- triclinic K$_{6}$Ti$_{2}$FeSe$_{4}$S$_{4}$(011) surface (space group P$\bar{1}$): an ML model of the study of adsorption in HSE06 (starting from r2SCAN's structures) adsorption energy of CO by HSE06 -0.3 eV
- BaSrGa4O8 (space group Imm2): ML-r2SCANh estimated band gap 4.8 eV
- amorphous Si53Fe18Sr15Al14 oxide: ML-r2SCAN meta-GGA (remark: a learned potential made the glass) static dielectric constant 7.0
- Nb$_{18.7}$Ge$_{11.5}$O$_{69.8}$ glass: ML-r2SCAN+rVV10 (remark: a learned potential made the glass) density 3.9 g/cm³
- In$_{0.25}$Al$_{0.4375}$Ga$_{0.3125}$N–Ga$_{0.875}$Al$_{0.125}$N heterointerface grown on GaN(10$\bar{1}$0): ML-HSE06+SOC (remark: this method failed a lab check) electron barrier from the first layer into the second 0.3 eV
- monoclinic W$_{2}$V$_{8}$N(001) surface (space group C2/m): ML-r2SCAN meta-GGA surface energy 3.1 J/m²
- cubic Sr$_{13}$Nd$_{3}$Al$_{8}$Ta$_{8}$O$_{48}$ (space group F$\bar{4}$3m): ML-r2SCAN+rVV10 shear modulus 113 GPa
- TlAlOBr4 (space group C2), neutral Br vacancy, Br-rich: ML-r2SCAN+rVV10 defect formation energy 1.3 eV
- tetragonal HfMg$_{3}$(114) surface (space group I4/mmm): ML-r2SCAN meta-GGA work function 3.9 eV
- cubic ZnPaF$_{6}$ (space group Fm$\bar{3}$m): ML-r2SCAN+U mean electron mass 2.2 electron masses
- GaN/Al0.3125Ga0.6875Sb on AlN(0001): ML-HSE06+SOC (remark: this method failed a lab check) electron barrier from the first layer into the second -0.2 eV
- monoclinic Ba$_{4}$Sr$_{3}$Br$_{3}$F$_{13}$ (space group C2/c): ML-r2SCAN meta-GGA (remark: without LO-TO splitting) top optical phonon 361 cm⁻¹